Q: What does ML-r²SCAN with HSE06 band edges give for a Cr-on-Al substitution in Al₅C₃N (P6₃/mmc) (defect formation energy minimized over growth conditions) (remark: further charges may be stable)?
A: The defect formation energy at mid-gap is 1.23 eV.

Q: What does ML-r²SCAN with HSE06 band edges give for H vacancy in InGaH6 (R-3c) (in the growth that favours it most) (remark: further charges may be stable)?
A: The defect formation energy at mid-gap is 0.57 eV.